Estimated by a model fitted to DFT

Calculations on substitutional germanium on the lanthanum sublattice next to iodine in place of one oxygen atom in hexagonal La2O3 with surrogate HSE06 yield a binding energy associated with Ge_La(-3) + I_O(+1) → Ge_La–I_O(-2) of 1.79 eV.
With ML-r2SCAN, we obtain for migration of interstitial Co in LaAlO3 (R-3c) (rhombohedral, charge 0) a long-range migration barrier of 1.44 eV.
With ML-estimated HSE06, we obtain for the F-on-O substitution immediately neighbouring O substituting for N in Si2N2O (Cmc21) a stabilization energy of the pair in F_O(+1) + O_N(+1) → F_O–O_N(+2) of -0.67 eV.
Calculations on a vacancy of C next to interstitial Na in diamond (C) with ML-HSE06 (remark: shallow levels aren't counted) yield a +1/0 thermodynamic level below the CBM of 4.48 eV.
Calculations on a complex of Sn replacing a Ge atom and a vacancy on the Ge site in quartz-type GeO2 with ML-estimated HSE06 (remark: shallow levels aren't counted) yield a transition level above valence band (+1/0) of 0.96 eV.
Calculations on Ga substituting for Zr next to a Se atom occupying an O site in monoclinic ZrO2 with ML-predicted HSE06 yield an energy lowering upon pairing, Ga_Zr(+1) + Se_O(+4) → Ga_Zr–Se_O(+5) of 2.46 eV.
With ML-predicted HSE06, we obtain for the Ca_Hf-Ta_Hf complex in Hf0.5Zr0.5O2 in hafnia's polar orthorhombic form, with Hf and Zr in alternate (001) planes (remark: shallow levels aren't counted) a -1/-2 thermodynamic level below the CBM of 0.6 eV.
With estimated r2SCAN, we obtain for diffusing Au interstitials with charge -1 in Ga2O3 (C2/m) (β-phase) a diffusion barrier of 0.77 eV.
With ML-estimated HSE06, we obtain for the Ni_i defect with N on the B sublattice as its nearest neighbour in bulk hexagonal BN a pair binding energy at total charge +2 of -0.09 eV.
With estimated HSE06, we obtain for As on Si's site next to interstitial Li in α-quartz SiO2 (P3221) (remark: shallow levels aren't counted) an energy of the +2/+1 transition above the valence band top of 2.83 eV.
Calculations on a complex of P replacing an O atom and Zr replacing a Hf atom in monoclinic HfO2 (P21/c) with ML-HSE06 yield a binding energy when E_F lies at the conduction band's bottom of -0.04 eV.
With estimated HSE06, we obtain for a complex of an Ag_Ca substitution and an extra, interstitial Cr atom in fluorite CaF2 a fixed-charge binding energy (q = -3) of 0.41 eV.